Estimates from a network trained on simulations:

Hf5Ru4Ir (P4/mmm); ML-r2SCAN meta-GGA; interband ε2 (0.75 eV): 35